ML estimates for known or invented materials (not first-principles results)

C6H13N3O9S2 in P-1
functional: ML-r2SCAN+rVV10 shifted to the HSE06 gap
refractive index at 589 nm: 1.66

C16H12N2O6Ni in P-1
functional: ML-r2SCAN+rVV10 shifted to the HSE06 gap
refractive index at 589 nm: 1.86